The reference value for the ML-estimated index of refraction of CdO<sub>0.91</sub>F<sub>0.09</sub> is 2.3.